Machine-learning estimates for real and hypothetical materials (not calculations):

[ML-r²SCAN+rVV10] C15H11AgCl3N5O3 (space group P-1): estimated E_gap = 1.96 eV
[ML-DFT-r2SCAN] Sc3CH3F8 (space group Cm): estimated E_gap = 3.46 eV